Rough figures, taken from calculations and perturbed at random.

Based on approximate HSE06 with spin–orbit coupling, the valence band offset E<sub>v</sub>(first layer) − E<sub>v</sub>(second layer) for the In<sub>0.6875</sub>Ga<sub>0.3125</sub>As–In<sub>0.625</sub>Al<sub>0.375</sub>As heterointerface on a (001) InP substrate is estimated at about 0.10 eV.
In the approximate HSE06 with spin–orbit coupling description of In0.25Al0.75As0.375P0.625/GaAs on GaAs(001), the conduction band offset E<sub>c</sub>(second layer) − E<sub>c</sub>(first layer) is -0.2 eV.
Q: What is the approximate dielectric-dependent hybrid with spin–orbit coupling valence band offset E<sub>v</sub>(first layer) − E<sub>v</sub>(second layer) for the SrHf<sub>0.25</sub>Sn<sub>0.75</sub>O<sub>3</sub>–La<sub>0.5</sub>Y<sub>0.5</sub>ScO<sub>3</sub> heterointerface on a (001) NdScO<sub>3</sub> substrate? A: about -0.48 eV.
What does approximate hybrid DFT (HSE06) give for the metastable E(+4/+5) - E<sub>VBM</sub> of a pair made of carbon incorporated on the oxygen sublattice and nitrogen incorporated on the oxygen sublattice in hafnium(IV) oxide (Pca2<sub>1</sub>, no. 29) (remark: C_O–N_O(+5) may not be converged)? about 3.47 eV.
Method: approximate DFT (r2SCAN); property: shift of ΔE<sub>v</sub> and ΔE<sub>c</sub> (Ge − Si<sub>0.25</sub>Ge<sub>0.75</sub>); structure: the Ge/Si<sub>0.25</sub>Ge<sub>0.75</sub>(001) heterojunction with an interfacial Ge or Si atom replaced by Pb (0.79×10¹⁴ per cm²) (remark: the alloy is an ordered stand-in); value: about 0.0 eV.
Within approximate r2SCAN+rVV10 with HSE06 band edges, the conduction band offset E<sub>c</sub>(top layer) − E<sub>c</sub>(bottom layer) for the MgCl<sub>2</sub>/WSi<sub>2</sub>N<sub>4</sub> vdW heterojunction comes to about 1.59 eV.
The E<sub>bind</sub> (> 0 is attractive) for p-type limit, E<sub>F</sub> = E<sub>v</sub> that approximate hybrid DFT (HSE06) assigns to a pair made of germanium incorporated on the aluminum sublattice and a hydrogen interstitial defect in w-aluminium nitride is about -0.30 eV.
We consider a pair made of silicon incorporated on the boron sublattice and silicon incorporated on the boron sublattice in h-boron nitride, for which the approximate hybrid DFT (HSE06) E(0/+1) - E<sub>VBM</sub> is about 2.79 eV.
Density functional theory with approximate r2SCAN+rVV10 with HSE06 band edges puts the valence band offset E<sub>v</sub>(bottom layer) − E<sub>v</sub>(top layer) for SnSe2 on GaTe (remark: this method failed a lab check: barrier for holes) at about 1.01 eV.
The approximate DFT (r2SCAN) data give the upper limit of the migration energy for three-dimensional diffusion for Ca migration by the interstitial mechanism in HfO2 (P21/c, monoclinic, charge +2) as about 2.56 eV.
For Pnma LaLuO3(001) on Pbam PbZrO3(100), we find the approximate r2SCAN+rVV10 with HSE06 band edges valence band offset E<sub>v</sub>(film) − E<sub>v</sub>(substrate) to be about -1.33 eV.
